Machine-learning estimates, not calculations

m-HfO2, K_Hf-Ca_Hf complex by estimated DFT-HSE06 => binding energy for EF at midgap (isolated defects minus complex) -1 eV
C-type Sc2O3, Hf_Sc-Br_O complex by estimated DFT-HSE06 => binding energy for (Br_O-Hf_Sc)^{••} formed from Br_O^{•} + Hf_Sc^{•} (isolated defects minus complex) -0.26 eV
β-SiC, S_Si-Bi_Si complex by ML-DFT-HSE06 => binding energy for neutral pair from neutral constituents (isolated defects minus complex) 0.54 eV
GaN, P_N-La_Ga complex by surrogate DFT-HSE06 => binding energy for EF at the CBM (isolated defects minus complex) -0.38 eV
wurtzite AlN (P63mc), Ga on Al's site next to In on Al's site by ML-DFT-HSE06 => binding energy for (Ga_Al-In_Al)^{×} formed from Ga_Al^{×} + In_Al^{×} (isolated defects minus complex) -0.01 eV
corundum (Al2O3), La_Al-Be_Al complex by ML-estimated DFT-HSE06 => binding energy for neutral pair from neutral constituents (isolated defects minus complex) 0.95 eV
bixbyite In2O3 (Ia-3), Be_In-Ba_In complex by ML-estimated DFT-HSE06 => binding energy for (Ba_In-Be_In)′ formed from Ba_In′ + Be_In^{×} (isolated defects minus complex) 0.91 eV
InGaZnO4 (P2/m), Zr_Ga-As_O complex, atomically ordered alloy by ML-predicted DFT-HSE06 => binding energy for (As_O-Zr_Ga)^{••••••} formed from As_O^{•••••} + Zr_Ga^{•} (isolated defects minus complex) -1.54 eV
Si, Co_i-Te_Si complex by estimated DFT-HSE06 => binding energy for (Te_Si-Co_i)^{•} formed from Te_Si^{×} + Co_i^{•} (isolated defects minus complex) 0.45 eV
GaP, Zn_Ga-Mn_Ga complex by ML-predicted DFT-HSE06 => binding energy for EF at midgap (isolated defects minus complex) -0.3 eV
GaAs, Ga_i-Cl_i complex by ML-estimated DFT-HSE06 => binding energy for neutral pair from neutral constituents (isolated defects minus complex) 1.52 eV
quartz (SiO2) (P3221), Ge_Si-Cu_Si complex by ML-estimated DFT-HSE06 => binding energy for (Cu_Si-Ge_Si)^{×} formed from Cu_Si^{×} + Ge_Si^{×} (isolated defects minus complex) 0.26 eV
ZnO, Mn_i-Al_Zn complex by surrogate DFT-HSE06 => binding energy for (Al_Zn-Mn_i)^{•••} formed from Al_Zn^{•} + Mn_i^{••} (isolated defects minus complex) -1.1 eV
zinc-blende SiGe (F-43m), interstitial Be next to interstitial Be, an ordered alloy by estimated DFT-HSE06 => binding energy for neutral pair from neutral constituents (isolated defects minus complex) 0.81 eV
ordered Hf0.5Zr0.5O2 (Pc), V_Hf-K_Hf complex, atomically ordered alloy by estimated DFT-HSE06 => binding energy for (K_Hf-V_Hf)^{×} formed from K_Hf^{×} + V_Hf^{×} (isolated defects minus complex) 2.22 eV
C (Fd-3m), Mo on C's site next to S on C's site by ML-DFT-HSE06 => binding energy for (Mo_C-S_C)′ formed from Mo_C′ + S_C^{×} (isolated defects minus complex) 3.23 eV